ML estimates (not first-principles results).

Rh$_2$Bi$_8$Se$_9$S$_2$ [P2$_1$], (10$\bar{1}$) facet / ML-r²SCAN+rVV10 / ionization potential 4.69 eV
Ca4Nb6O19 [I23], (310) surface / ML-r²SCAN+rVV10 / ionization potential 6.83 eV
SnCa$_4$O$_2$Te$_3$ [R$\bar{3}$m], (0001) facet / ML-r2SCAN / ionization potential 4.68 eV
K$_6$HF$_5$ [C2/m], (001) facet / ML-r2SCAN / ionization potential 4.08 eV